A fitted model's guesses for materials that may not exist.

Pd₂BiZn₈ (P1̄, no. 2) was studied in ML-r2SCAN meta-GGA, where its interband ε2 (1.5 eV) equals 34.1.

Ti4Mn2InAl (P-4m2) was studied in ML-r2SCAN meta-GGA, where its interband ε2 (1.5 eV) equals 25.8.